Estimated by a model fitted to DFT

Task: estimate the ML-DFT-HSE06 result for a Li-on-Al substitution paired with a Cl-on-O substitution in α-Al₂O₃ (R3̄c, rhombohedral) (remark: shallow levels aren't counted).
Answer: (+2/+1) CTL below the CBM 7.59 eV

Task: estimate the estimated DFT-HSE06 result for C on B's site next to Y on B's site in BN (F-43m) (remark: shallow levels aren't counted).
Answer: (+1/-1) CTL above the VBM 4.81 eV

Task: estimate the ML-predicted DFT-HSE06 result for B on Si's site next to interstitial vanadium (V, which isn't a vacancy) in diamond cubic Si (Fd-3m) (remark: shallow levels aren't counted).
Answer: (+1/0) CTL above the VBM 0.83 eV

Q: What does estimated DFT-HSE06 give for a Si-on-N substitution paired with a Mg-on-Ga substitution in hexagonal GaN?
A: The binding energy of the complex for neutral pair from neutral constituents (positive = bound) is 1.55 eV.

Q: What does ML-DFT-r2SCAN give for vanadium interstitial migration in 3C-SiC (F4̄3m, cubic) (q=+2)?
A: The migration barrier is 2.82 eV.

Q: What does surrogate DFT-r2SCAN give for La interstitial migration in tetragonal ZrO₂ (P4₂/nmc, tetragonal) (q=+3)?
A: The migration barrier is 2.32 eV.

Q: What does surrogate DFT-HSE06 give for Be at an interstitial site paired with a F-on-O substitution in zincite (ZnO)?
A: The binding energy of the complex for (F_O–Beᵢ)⁺³ formed from F_O⁺¹ + Beᵢ⁺² (positive = bound) is -1.1 eV.

Q: What does ML-estimated DFT-HSE06 give for a Zr-on-Al substitution paired with a Fe-on-Al substitution in w-AlN?
A: The binding energy of the complex for (Fe_Al–Zr_Al)⁺¹ formed from Fe_Al⁰ + Zr_Al⁺¹ (positive = bound) is 0.09 eV.